VK$_3$Se$_4$ (102) surface [I$\bar{4}$2m], from the bulk band edges / ML-DFT-HSE06 / E$_{vac}$ − E$_{VBM}$: 4.88 eV
Nd [P63/mmc], dilute Ge solute / ML-DFT-r2SCAN / ΔH$_{sol}$ (elemental solute reference): -1.31 eV
InHg$_2$AgS$_4$ [P$\bar{1}$], V$_{Ag}$ center / ML-r2SCAN+rVV10 with HSE06 band edges (remark: further charges may be stable) / (0/-1) CTL above the VBM: 0.08 eV
a-Mg$_{0.5}$Zr$_{0.35}$Ta$_{0.13}$Si$_{0.02}$O$_{1.565}$ / ML-r2SCAN with HSE06's shift (remark: a learned potential made the glass; this method failed a lab check) / estimated band gap energy by the Tauc method: 5.17 eV
NbMoO4 [Pbcn], (001) surface / ML-RPBE / H adsorption energy (RPBE): 0.07 eV
Y$_2$CeNa$_3$O$_6$ [C2/m] / ML-r2SCAN+U (remark: without LO-TO splitting) / highest-frequency Γ mode without LO–TO splitting: 515 cm^-1
GaPd$_2$Ba$_2$ [C2/c], neutral V$_{Pd}$ center, palladium-rich environment / ML-DFT-r2SCAN / defect formation energy: 1.56 eV
MgSc$_3$H$_6$ (0001) surface [R$\bar{3}$m] / ML-DFT-r2SCAN / work function Φ: 3.28 eV
ZnLa$_2$RaO$_5$ (101) surface [I4/mcm], from the bulk band edges / ML-DFT-HSE06 / E$_{vac}$ − E$_{VBM}$: 5.54 eV
Zn in Ag at 900 K / ML-DFT-r2SCAN / segregation free energy at grain boundaries (ΔF$_{seg}$): -0.15 eV
C$_3$H$_7$MgBr$_2$NO$_2$ [Pna2$_1$] / ML-r2SCAN+rVV10 / m$_e$*: 6.3 m0
NaXeF$_9$ [C2/m] / ML-r2SCAN+rVV10 / m$_e$*: 3.9 m0
ZrNi$_{15}$ [Pm$\bar{3}$m] / ML-DFT-r2SCAN (remark: without LO-TO splitting) / highest-frequency Γ mode without LO–TO splitting: 309 cm^-1
P6$_3$/mmc Ta$_2$AlC(0001)/Fm$\bar{3}$m NaCl(100) / ML-r2SCAN+rVV10 with HSE06 band edges (remark: this method failed a lab check) / Φ$_{Bn}$: 1.45 eV
Cu2Zn3O4 [Pca21] / ML-DFT-HSE06 / estimated electronic band gap: 1.25 eV
Mg3BeSe4 [P-43m], (100) surface / ML-r2SCAN+rVV10 / E$_{vac}$ − E$_{VBM}$: 6.07 eV
P-4m2 Ga2AsP(100) [zincblende (110)] on R-3m KTbS2(0001) / ML-r2SCAN+rVV10 with HSE06 band edges (remark: 4f levels left out) / VBO (Ga$_2$AsP − KTbS$_2$): -0.96 eV
film of Pmn2$_1$ Cu$_2$ZnSiS$_4$(010) on R$\bar{3}$m Al$_4$C$_3$(0001) / ML-r2SCAN+rVV10 with HSE06 band edges / VBO (Cu$_2$ZnSiS$_4$ − Al$_4$C$_3$): -0.87 eV
Al$_4$GaAgS$_8$ [F$\bar{4}$3m] / ML-r2SCAN, without spin-orbit coupling, averaged at 300 K, over all directions / direction-averaged hole mass: 1.22 m0
CoZr$_2$Y$_2$SeS$_8$ [P$\bar{1}$] / ML-DFT-r2SCAN / static ε$_r$: 21.5
Au$_3$Pd$_3$AgPuO$_8$ [P4/m] / ML-DFT-r2SCAN / modulus of rigidity: 27.4 GPa
TiOs/GaN(000$\bar{1}$) Schottky contact / ML-DFT-r2SCAN / γ$_{int}$: 2.05 J m⁻²
I$\bar{4}$2d AgAlTe$_2$(110) with a Pnma SnS(100) overlayer / ML-r2SCAN+rVV10 (remark: this method failed a lab check) / work of separation: 0.25 J m⁻²
a-AlSiLaO$_x$N$_y$ (Al:Si:La = 50:38:12, O:N = 86:14) / an ML model of a learned potential / volumetric mass density: 3.28 g/cc